Estimates, from a fitted model

For each compound: ML-estimated Debye temperature Θ_D [K]; ML-estimated coefficient of thermal conductivity [W/(m K)]; ML-estimated bulk modulus [GPa]; ML-estimated volume per atom [Å³]; ML-estimated formation energy [eV/atom]
BaInO(SbO$_4$): 370 2.7 116 14.3 -2.22
Fe$_{0.2}$Ru$_{0.8}$Sb$_2$ (Pnnm): 340 5.5 106 21 -0.17
CuFe$_2$La$_4$Ir$_4$S$_{17}$: 280 1.9 82 20 -1.21
BaNiSi$_3$: 420 25 80 18.6 -0.44
InB$_2$: 440 66 129 11.4 0.18
IrRe$_3$Pt$_9$: 300 29 300 14.8 -0.09
Sc$_2$Rh$_5$SiB$_2$ (P4/mbm): 440 22 230 12.9 -0.95
Sr2AgTe3.77S0.23: 180 0.71 37.5 32 -1.11
LaCu9Sn4: 300 32 99 16.3 -0.19
HgCr$_{1.2}$In$_{0.8}$S$_4$: 220 1.3 80 20 -0.68
YRu$_2$SiC: 380 16 178 14.8 -0.65
AlCu$_2$W: 350 35 179 13.4 -0.07
FeH$_4$N$_6$C$_4$: 340 3.4 23.6 12.5 0.11
Pd0.92Rh0.08: 280 54 194 14.7 0.02
ZrCu$_3$B: 380 24 150 12.4 -0.30
KAuSb: 170 1.3 27.5 31 -0.40
Sr$_{0.25}$Ba$_{0.75}$Ga$_2$O$_4$: 380 3.0 84 14.9 -2.58
PrGa$_2$Pd$_2$: 190 15 101 19.0 -0.83
Yb4Rh7Si6: 330 20 173 15.8 -1.07
O8PdSr6: 410 2.8 106 15.6 -2.64
Sr$_2$Fe: 140 4.8 17.0 40 0.13
OGd$_{0.03}$Er$_{0.97}$Co$_2$: 330 9 160 13.1 -1.38
La3Ru1.89Ge0.1Si6.9: 370 6.1 107 19.5 -0.74
TbMgSi: 370 12 69 22 -0.65